Compound & Space group & Case & Functional & Remark & Result \\
\hline
LaHg(1 1 0) surface & Pm-3m & - & ML-r2SCAN+rVV10 & - & surface energy γ 0.95 J/m2 \\
melt-quenched amorphous Pb$_{0.48}$Sn$_{0.35}$W$_{0.17}$O$_{x}$ & - & - & ML-r2SCAN+rVV10 & a learned potential made the glass & formation energy per atom (E$_{form}$) -1.76 eV/atom \\
Al-terminated Ti$_{2}$AlN(0001)/rhodium(001) interface & - & - & ML-r2SCAN+rVV10 & this method failed a lab check & separation work 5.47 J/m2 \\
Ca$_{2}$Zn$_{3}$Ag$_{10}$Pb$_{5}$Se$_{5}$S$_{15}$ & Cm & - & ML-r2SCAN & - & bulk modulus K 51.3 GPa \\
BP$_{3}$O$_{6}$N$_{2}$ & C2 & Be on the B site (BeB) & ML-r2SCAN with HSE06 band edges & further charges may be stable & charge-state transition level (0/-1) referenced to the VBM 1.72 eV \\
junction between Al$_{0.6875}$Ga$_{0.3125}$As$_{0.3125}$Sb$_{0.6875}$ and aluminum antimonide on a (001) InP substrate & - & - & ML-HSE06+SOC & this method failed a lab check & conduction band step from Al$_{0.6875}$Ga$_{0.3125}$As$_{0.3125}$Sb$_{0.6875}$ to AlSb -0.16 eV \\
Sr$_{2}$AgAuO$_{4}$ & C2/m & - & ML-HSE06 & - & electronic contribution to the dielectric constant 4.70 \\
AgTa$_{4}$S$_{8}$ & P6$_{3}$mc & - & ML-PBEsol & - & shear elastic modulus 28.6 GPa \\
Ba2BS6 & P21/c & - & ML-r2SCAN+rVV10 & - & shear elastic modulus 13.7 GPa \\
CePt$_{2}$Al$_{2}$(0 0 1) surface & P4/nmm & - & ML-r2SCAN & - & surface energy γ 1.49 J/m2 \\
Tl$_{7}$La$_{9}$O$_{24}$(1 0 3) surface & P-1 & - & ML-r2SCAN & - & E$_{vac}$ − E$_{VBM}$ 5.53 eV \\
SrZn$_{3}$Se$_{4}$ & P-43m & - & ML-GW (G0W0 from r2SCAN) & - & predicted band gap 2.56 eV \\
In0.25Al0.75N/Al0.1875Ga0.8125N on Al0.4375Ga0.5625N(0001) & - & - & ML-HSE06+SOC & this method failed a lab check & conduction band step from In$_{0.25}$Al$_{0.75}$N to Al$_{0.1875}$Ga$_{0.8125}$N 0.19 eV \\
rhombohedral HgIn(01-12) deposited on zinc-blende boron nitride (100) & - & - & ML-r2SCAN+rVV10 with HSE06 band edges & this method failed a lab check & barrier height Φ$_{Bn}$ 3.23 eV \\
K$_{2}$Mg$_{3}$F$_{8}$ & C2/m & - & ML-HSE06 & - & predicted band gap 8.73 eV \\
NiAl(110) on NaCl(110) (rock salt structure) & - & - & ML-r2SCAN+rVV10 & this method failed a lab check & separation work 0.39 J/m2 \\
melt-quenched amorphous Si$_{0.57}$P$_{0.16}$Y$_{0.16}$Al$_{0.11}$O$_{x}$ & - & - & ML-r2SCAN & a learned potential made the glass & static relative permittivity 5.80 \\
β-Al0.5In0.5GaO3/β-Al0.5Ga1.5O3 on β-In0.25Ga1.75O3(−201) & - & - & an ML model of a dielectric-dependent hybrid+SOC & this method failed a lab check & valence band step from β-Al$_{0.5}$Ga$_{1.5}$O$_{3}$ to β-Al$_{0.5}$In$_{0.5}$GaO$_{3}$ 0.29 eV \\
Pt3Sn(111) on YOF(0001) (rhombohedral oxyfluoride structure) & - & - & ML-r2SCAN+rVV10 with HSE06 band edges & - & barrier height Φ$_{Bn}$ 3.85 eV \\
CsKS & P4/nmm & - & ML-r2SCAN+rVV10 & without LO-TO splitting & maximum zone-center phonon frequency (no LO-TO splitting) 191 1/cm \\
YHfTaCdRu2 & C2/c & - & ML-r2SCAN & - & plasma energy 2.84 eV \\
AgCdInSe$_{3}$ & Cm & Sn on the In site (SnIn), in the growth environment that most promotes this defect & ML-r2SCAN+rVV10 with HSE06 band edges & further charges may be stable & defect formation energy at mid-gap 0.29 eV \\
La$_{2}$PtAlO$_{6}$ & P2$_{1}$/c & - & ML-r2SCAN & - & predicted band gap 0.78 eV \\
Nb in W at 700 K & - & - & ML-r2SCAN & - & GB segregation free energy -0.31 eV \\
BeSn on amorphous Al2O3 & - & - & ML-r2SCAN & a learned potential made the glass; this method failed a lab check & effective metal work function 3.88 eV \\
amorphous Al57Ag43 oxynitride with 7% N & - & - & ML-r2SCAN & a learned potential made the glass & formation energy per atom (ΔE$_{f}$) -2.18 eV/atom \\
Ca$_{2}$Th$_{4}$P$_{5}$ & R-3m & - & ML-r2SCAN & - & shear elastic modulus 36.8 GPa \\
Ca$_{4}$OF$_{6}$ & P4$_{2}$/nmc & - & ML-r2SCAN & - & shear elastic modulus 40.1 GPa \\
tin (Sn) & I4/mmm & isolated Zn solute atom & ML-r2SCAN & - & E$_{sol}$ relative to the pure solute element 0.42 eV \\
D019 trititanium aluminide (0001) deposited on cubic potassium hexachlorostannate (111) & - & - & ML-r2SCAN+rVV10 with HSE06 band edges & this method failed a lab check & barrier height Φ$_{Bn}$ -0.19 eV \\
YMg$_{2}$Zn$_{4}$ & Immm & - & ML-r2SCAN & - & shear elastic modulus 31.6 GPa \\
LaYScZn$_{4}$Pt(1 3 0) surface & Imm2 & - & ML-r2SCAN & - & surface energy γ 1.20 J/m2 \\